Estimates for ideal, clean interfaces

Q: What does estimated r²SCAN+rVV10 give for cubic ZrRu(100) deposited on hexagonal Y5Ge3(10-10)?
A: The interface separation energy is 3.7 J/m^2.

Task: estimate the estimated r²SCAN+rVV10 result for orthorhombic Sb2Se3(100) deposited on half-Heusler LiAlSi(110).
Answer: interface separation energy 0.8 J/m^2

Task: estimate the estimated r²SCAN+rVV10 result for P2/c GdTaO4(001) on Fm-3m CdO(100).
Answer: interface separation energy 1 J/m^2

Q: What does estimated r²SCAN+rVV10 give for tetragonal Mo3B2(100) deposited on rock-salt LiF(100) (remark: this method failed a lab check: work of separation)?
A: The interface separation energy is 0.9 J/m^2.

Task: estimate the estimated r²SCAN+rVV10 result for cubic TaN(100) deposited on Chevrel-phase Mo3Te4(10-11).
Answer: interface separation energy 1.5 J/m^2

Q: What does estimated r²SCAN+rVV10 give for fcc Al(100) deposited on 413 MAX phase AlTi4N3(0001)?
A: The interface separation energy is 4.3 J/m^2.

Task: estimate the estimated r²SCAN+rVV10 result for α-Ga(111) deposited on zinc-blende AlSb(110) (remark: this method failed a lab check: work of separation).
Answer: interface separation energy 1.1 J/m^2

Q: What does estimated r²SCAN+rVV10 give for cubic Sc3InN(100) deposited on orthorhombic AuSn4(010)?
A: The interface separation energy is 2 J/m^2.

Q: What does estimated r²SCAN+rVV10 give for Heusler Co2MnGe(111) deposited on hexagonal WSe2(0001) (remark: this method failed a lab check: work of separation)?
A: The interface separation energy is 1.1 J/m^2.

Q: What does estimated r²SCAN+rVV10 give for Pbca ZnAs(010) on R-3m Ba3V2O8(01-12)?
A: The interface separation energy is 0.7 J/m^2.

Task: estimate the estimated r²SCAN+rVV10 result for P-62m TaN(10-10) on P-3m1 NiTe2(0001).
Answer: interface separation energy 1.9 J/m^2

Q: What does estimated r²SCAN+rVV10 give for tetragonal CuAl2(110) deposited on tetragonal Ba2CaWO6(001) (remark: this method failed a lab check: work of separation)?
A: The interface separation energy is 1.6 J/m^2.